Surrogate-model predictions

compound; space group; system; functional; remark; result
monoclinic HfO2; -; substitutional Mg on the Hf site and Fe substituting for Hf on neighbouring sites; surrogate HSE06; -; binding energy with pair and constituents neutral 0.7 eV
wurtzite AlN; P63mc; Mn_Al-Fe_i pair; estimated HSE06; -; binding energy associated with Mn_Al(+1) + Fe_i(+2) → Mn_Al–Fe_i(+3) -0.37 eV
ZrSiO4; I41/amd; Y substituting for Si paired with Ga substituting for Si at nearest-neighbour distance; ML-estimated HSE06; shallow levels aren't counted; energy of the +1/0 transition above the valence band top 0.56 eV
Ge; Fd-3m; Mn_Ge bound to a nearest-neighbour Ge vacancy [-2], diamond-cubic; estimated r2SCAN; -; diffusion barrier 0.99 eV
alpha-quartz GeO2; P3121; complex of Lu in place of one Ge atom and Mn on the Ge site; estimated HSE06; shallow levels aren't counted; E(-1/-2) − E_VBM 4.73 eV
zinc-blende GaP; F-43m; nearest-neighbor pair of Mn on the Ga site and Mg substituting for Ga; ML-predicted HSE06; -; neutral binding energy 0.21 eV
wurtzite GaN; -; P on N's site next to Ta on Ga's site; surrogate HSE06; -; binding energy (Fermi level at the conduction band's bottom) 0.33 eV
zinc-blende CdTe; F-43m; interstitial Cu next to interstitial K; ML-predicted HSE06; -; binding energy (positive if they attract) (between neutral defects) -0.17 eV
C; Fd-3m; B migration by the interstitial mechanism, diamond-cubic, charge +3; ML-r2SCAN; -; migration barrier 1.22 eV
GaSb; F-43m; F(i)(-1), zinc-blende; ML-predicted r2SCAN; -; migration barrier 0.9 eV
alpha-SnO; P4/nmm; vacant O site immediately neighbouring the Mg_Sn substitutional defect; ML-HSE06; -; binding energy (positive if they attract) (Fermi level at the valence band's top) 0.17 eV
2H-WS2; P63/mmc; complex of B occupying one W site and the Na-on-W substitution at nearest-neighbour separation; ML-predicted HSE06; -; binding energy in the neutral charge state 1.72 eV